Values estimated by a neural network for possibly hypothetical materials (not simulated directly):

ML-r2SCAN run on CaAuPd in Pnma finished: −ε1/ε2 at 633 nm = 0.20
ML-r2SCAN run on ZrAl₃ in Cmcm, orthorhombic finished: −ε1/ε2 at 633 nm = 0.00
ML-r2SCAN run on LaV3Au in P21/m finished: −ε1/ε2 at 633 nm = 0.08
ML-r2SCAN run on PdAlO₂ in R3̄m, rhombohedral finished: −ε1/ε2 at 633 nm = 0.09
ML-r2SCAN run on V₆Mo in C2/m, monoclinic finished: −ε1/ε2 at 633 nm = 0.01
ML-r2SCAN run on Ta₂PdS₅ in C2/m, monoclinic finished: −ε1/ε2 at 633 nm = 0.00
ML-r2SCAN run on Pd₂NiSn in P4/mmm, tetragonal finished: −ε1/ε2 at 633 nm = 0.35
ML-r²SCAN+rVV10 run on Y₅RhS₄ in I4/mmm, tetragonal finished: −ε1/ε2 at 633 nm = 0.45
ML-r2SCAN run on BaAuSn₄ in Cmcm, orthorhombic finished: −ε1/ε2 at 633 nm = 0.52
ML-r2SCAN run on Au₅Ga₃ in Cmmm, orthorhombic finished: −ε1/ε2 at 633 nm = 1.07
ML-r2SCAN run on Ti₅VCrBi in P4/mmm, tetragonal finished: −ε1/ε2 at 633 nm = 0.01
ML-r2SCAN run on Mg₃CuO in Cmcm, orthorhombic finished: −ε1/ε2 at 633 nm = 0.96
ML-r2SCAN run on Ca₅Np₂In₁₄Pd₂Pt₅ in Pm, monoclinic finished: −ε1/ε2 at 633 nm = 0.20
ML-r2SCAN run on Si₄Au₂Ga in Im3̄, cubic finished: −ε1/ε2 at 633 nm = 0.03
ML-r2SCAN run on Ca2AlFeNi5Pt6 in Cmmm finished: −ε1/ε2 at 633 nm = 0.29
ML-r2SCAN run on SrPt₆Al₁₂ in R3̄m, rhombohedral finished: −ε1/ε2 at 633 nm = 0.00
ML-r2SCAN run on La₃Zn₆Ni₄Pt₄ in C2/m, monoclinic finished: −ε1/ε2 at 633 nm = 0.22
ML-r²SCAN+rVV10 run on Y₂C₂Te in C2/m, monoclinic finished: −ε1/ε2 at 633 nm = 0.06
ML-r²SCAN+rVV10 run on Zn₃PtRh₁₆ in P4̄2₁m, tetragonal finished: −ε1/ε2 at 633 nm = 0.92
ML-r2SCAN run on Ca₂TiZn₃Ge₄ in P4̄m2, tetragonal finished: −ε1/ε2 at 633 nm = 0.00
ML-r2SCAN run on ScIn2Zn2 in Cm finished: −ε1/ε2 at 633 nm = 0.24
ML-r²SCAN+rVV10 run on AuPTe in Cm, monoclinic finished: −ε1/ε2 at 633 nm = 0.11
ML-r2SCAN run on Mg2Ga6Sn in P42/n finished: −ε1/ε2 at 633 nm = 1.37
ML-r²SCAN+rVV10 run on Ni₅SiS₂ in I4/mmm, tetragonal finished: −ε1/ε2 at 633 nm = 0.22